Estimated by a model fitted to DFT

ML-estimated r²SCAN+rVV10 run on Fd-3m HfW2(100) on Pnma IrGe(011) finished: separation work = 4.66 J/m^2
ML-estimated r²SCAN+rVV10 run on film of rhombohedral ZnPdF₆(0001) on trigonal Se(101̄0) finished: separation work = 0.52 J/m^2
ML-estimated r²SCAN+rVV10 run on film of monoclinic MoO₂(100) on orthorhombic Ni₂Ge(001) finished: separation work = 1.94 J/m^2
ML-estimated r²SCAN+rVV10 run on Cmmm Ta5B6(010) on P63/mmc Hf(0001) finished: separation work = 5.6 J/m^2